Estimates for ideal, clean interfaces

Ima2 Ca2Ga2O5(010) on Pnnm RuP2(010); ML-estimated r2SCAN+rVV10; work of separation: 1.36 J/m²